# Predictions of a model fitted to DFT for known or invented materials (not first-principles results)

When TlAu31S16 (R-3m, No. 166) is calculated with ML-r2SCAN+rVV10, the modulus of elasticity in shear is 7.9 GPa.
When Ba2PdAl7 (P-4m2, No. 115) is calculated with ML-r2SCAN, the modulus of elasticity in shear is 31.9 GPa.
We ran ML-r2SCAN on Sr2PrC2O9 (P3, No. 143) and found that its ε∞ is 3.18.
When non-crystalline Si-Ta-O-N (cation ratio Si:Ta = 85:15, N/(N+O) = 0.05) is calculated with ML-r2SCAN (remark: a learned potential made the glass), the formation energy per atom is -2.79 eV/atom.
When Sc2Ag3PtSn2 (P3m1, No. 156) is calculated with ML-r2SCAN, the bulk modulus K is 103 GPa.
When Y2Pd3Ge2 (C2/m, No. 12) is calculated with ML-r2SCAN, the modulus of elasticity in shear is 46.1 GPa.
When migration of the strontium vacancy in SrRh2Bi2 (I4/mmm, No. 139) (path: the easiest) is calculated with ML-r2SCAN on a learned potential's paths, the migration energy barrier is 1.99 eV.
We ran ML-r2SCAN on PbSe2O5 (C2/c) and found that its static k value is 18.9.
When indium monoselenide monolayer contacted by indium(001) is calculated with ML-r2SCAN+rVV10 with HSE06 band edges (remark: this method failed a lab check), the n-type Schottky barrier height is 0.14 eV.
We ran ML-HSE06 on Hg5W5S6O9F10 (P-1, No. 2) and found that its ε∞ is 3.78.
We ran ML-r2SCAN on Ra2ThPuO6 (I4/m, No. 87) and found that its average electron effective mass is 16.0 m_e.
When Sr3Ge4Si2 (C2/m, No. 12) is calculated with ML-r2SCAN, the plasma energy is 3.12 eV.
When the titanium(0001)/orthorhombic perovskite-structured yttrium orthoaluminate (001) interface is calculated with ML-r2SCAN+rVV10 (remark: this method failed a lab check), the interfacial work of separation is 2.62 J/m2.
We ran ML-r2SCANh on LuGd16Mg7O48 (Fmmm, No. 69) and found that its predicted band-gap energy is 0.49 eV.
When Nb3Ta on top of a-ZrO2, with 7 O/nm² at the interface is calculated with ML-r2SCAN (remark: a learned potential made the glass; this method failed a lab check), the effective work function is 4.05 eV.
We ran ML-r2SCAN+rVV10 on In5As3S3 (Pmm2, No. 25) and found that its r2SCAN-BTE orientationally averaged lattice thermal conductivity at 300 K in the isotopically pure limit is 4.3 W m-1 K-1.
We ran ML-r2SCAN with HSE06 band edges on the dinickel germanide/zinc oxide (000-1) metal-semiconductor junction (remark: this method failed a lab check) and found that its n-type Schottky barrier height is 0.05 eV.
When SrCaCu2O4 (C2/m, No. 12) is calculated with ML-r2SCAN+U and HSE06, the ε∞ is 4.52.
We ran ML-r2SCAN+D3 on amorphous Ge23Ga19Te58 (remark: a learned potential made the glass) and found that its predicted electronic gap not counting tail states is 1.09 eV.
We ran ML-HSE06 on SrCuPtO4 (P2, No. 3) and found that its ε∞ is 5.07.
We ran ML-r2SCAN on Sr2NiSi3 (Fmmm, No. 69) and found that its bulk modulus K is 70 GPa.
We ran ML-r2SCAN on Gd3AlO6(11-23) surface (R-3, No. 148) and found that its E_surf is 1.20 J/m2.
We ran ML-r2SCAN on non-crystalline Na0.4Hf0.27In0.18Al0.15Ox (remark: a learned potential made the glass) and found that its static relative permittivity is 12.2.
We ran ML-r2SCAN+rVV10 on the kagome CoSn(10-10)/tetragonal Hf2Ge(101) interface (remark: this method failed a lab check) and found that its interfacial work of separation is 3.34 J/m2.
When Na2IrH2F8(110) surface (C2/m, No. 12) is calculated with ML-r2SCAN, the E_surf is 0.23 J/m2.
When Y3Ru on top of a-Al2O3 is calculated with ML-r2SCAN (remark: a learned potential made the glass), the work per unit area to separate the interface without relaxation is 3.28 J/m2.
When Na14Al6Po9Sb2SeO3 (P-1, No. 2) is calculated with ML-r2SCAN+rVV10, the enthalpy of formation is -1.05 eV/atom.
We ran ML-r2SCAN on CsNbWO6 (Cc, No. 9) and found that its predicted band-gap energy is 3.44 eV.
When Ag vacancy in AgMg2ScS4 (I-42m) is calculated with ML-r2SCAN+rVV10 with HSE06 band edges (remark: further charges may be stable), the (0/−) thermodynamic transition level above the valence band edge is 0.69 eV.
We ran ML-r2SCAN+rVV10 on HgCdSe2 (Pmn21) and found that its bulk modulus K is 53 GPa.
We ran ML-r2SCAN on the (021) surface of Sr6Te2WO15 (P2) and found that its E_surf is 0.95 J/m2.
We ran ML-r2SCAN with HSE06 band edges on zirconium at the copper position in CuAlO2 (P63/mmc, No. 194) (remark: further charges may be stable) and found that its (+/0) thermodynamic transition level above the valence band edge is 2.59 eV.